Estimates from a network trained on simulations for possibly hypothetical materials (not calculations)

ML-r2SCAN meta-GGA gives Dy₃O₄ [C2/m, No. 12] a formation energy of -3.68 eV per atom.
ML-r2SCAN+rVV10 predicts that non-crystalline Te–Sr–O (20.6 at.% Te, 19 at.% Sr and 60.3 at.% O) (remark: a learned potential made the glass) has a density of 5.00 g/cm³.
ML-HSE06 hybrid DFT predicts that the (311̄) surface of Sr₂Ge₃O₈ [C2/m, No. 12] (from the bulk band edges) has an ionization energy of 7.40 eV.
ML-HSE06+SOC predicts that the junction between In₀.₁₂₅Ga₀.₈₇₅As₀.₆₂₅Sb₀.₃₇₅ and InAlAs (68.75% In), strained to InP (001) (remark: this method failed a lab check) has a hole barrier from the first layer into the second of 0.46 eV.
ML-r2SCAN with hybrid band edges predicts that amorphous Ta0.9Sr0.1O2.35 on InGaAs2 (remark: a learned potential made the glass; this method failed a lab check) has an electron barrier of 2.13 eV.
ML-optB86b-vdW predicts that NiNb₈PTe₈ [P422, No. 89] has a predicted band gap of 0.00 eV.
ML-r2SCAN+rVV10 predicts that Pr₄Mg₄AsP₇O₂₈ [P2₁/m, No. 11] has a formation energy of -2.99 eV per atom.
ML-r2SCAN meta-GGA predicts that Li₂Ga₂GeS₆ [Cc, No. 9] has an electronic permittivity by r2SCAN of 4.70.
ML-r2SCAN meta-GGA gives Li₃Y₃W₂O₁₂ [C2, No. 5] (300 K) an isotopically pure lattice thermal conductivity of 3.8 W/(m K).
ML-r2SCAN+rVV10 with HSE06 band edges gives interstitial selenium in Sr₂TeSe₄ [Pnma, No. 62] (remark: further charges may be stable) a transition level above valence band (+1/0) of 0.50 eV.
ML-r2SCAN meta-GGA predicts that the (211) surface of TaVRe₂ [Fm3̄m, No. 225] has a work function of 4.16 eV.
ML-r2SCAN meta-GGA predicts that BiAlWO₆ [P31c, No. 159] has a mean lattice thermal conductivity with one isotope of each element at 300 K by the Boltzmann equation in r2SCAN of 2.89 W/(m K).
ML-r2SCAN with hybrid band edges gives amorphous Sc0.7Y0.3Se0.91N0.39 on 4H-SiC (remark: a learned potential made the glass; this method failed a lab check) an electron barrier of -0.05 eV.
ML-r2SCAN+rVV10 gives a bilayer of YS₂Se (remark: this method failed a lab check) a work of separation of 0.359 J/m².
ML-r2SCAN with HSE06's shift predicts that non-crystalline GaInS (atomic ratio Ga:In:S = 8:7:85) (remark: a learned potential made the glass; this method failed a lab check) has a predicted Tauc gap of 2.02 eV.
ML-r2SCAN+rVV10 predicts that the Hg–Zn antisite pair in HgZnTe₂ [I4̄2d, No. 122] (charge: 0) has an energy to exchange two nearby atoms of 0.08 eV.
ML-r2SCAN meta-GGA predicts that a neutral gallium monovacancy in La₄Ga₂C [I4/mmm, No. 139] (under gallium-rich conditions) has a formation energy of 1.63 eV.
ML-r2SCAN meta-GGA gives La₄Zn₂Cu₃Ag₃Rh₂ [P3m1, No. 156] a shear modulus of 21.7 GPa.
ML-r2SCAN+rVV10 with HSE06 band edges gives 1L-WSi₂N₄ supported on IrO₂(110) (remark: this method failed a lab check) an electron barrier of 2.16 eV.
ML-GGA-PBEsol predicts that Y₆Mn₃Cu₄Au₂ [R3m, No. 160] has a phonon-limited resistivity at 300 K of 130 μΩ cm.
ML-HSE06 hybrid DFT gives the (001) surface of K3AgF7 [Cm] (from the bulk band edges) an ionization energy of 7.75 eV.
ML-r2SCAN with HSE06's shift predicts that amorphous Al35Mg33Si24Li8 oxide (remark: a learned potential made the glass; this method failed a lab check) has a predicted Tauc gap of 5.54 eV.
ML-r2SCAN meta-GGA predicts that the (001) surface of YMgFe₂ [Pmma, No. 51] has a work function of 3.48 eV.
ML-r2SCAN meta-GGA gives Sc15Al10Ni3Pd2 [P4/mmm] a predicted band gap of 0.00 eV.
ML-HSE06 hybrid DFT gives amorphous Sb74Al26 oxide (remark: a learned potential made the glass) a predicted gap with tail states of 3.64 eV.
ML-r2SCAN+rVV10 predicts that Rb₂KZnBr₅ [I4/mcm, No. 140] has a hole mass of 2.82 m_e.
ML-r2SCAN+rVV10 predicts that TeO [C2] has a formation energy of -0.67 eV per atom.
ML-r2SCAN+U gives RbLaNiO₃ [Cmcm, No. 63] an electron effective mass of 9.4 electron masses.
ML-r2SCAN meta-GGA gives SrCaSnC [Cmcm, No. 63] a bulk modulus of 40.8 GPa.
ML-r2SCAN+rVV10 predicts that a bilayer of TaFe₂Te₂ (remark: this method failed a lab check) has a work of separation of 0.370 J/m².
ML-HSE06 hybrid DFT predicts that C₁₁H₁₄N₄O₅ [C2/c, No. 15] has a predicted band gap of 3.84 eV.
an ML model of a dielectric-dependent hybrid+SOC gives the junction between β-(Al₀.₇₅Ga₀.₂₅)₂O₃ and β-(In₀.₁₂₅Ga₀.₈₇₅)₂O₃, strained to β-Al₀.₇₅In₀.₂₅GaO₃ (2̄01) (remark: this method failed a lab check) a hole barrier from the first layer into the second of -0.50 eV.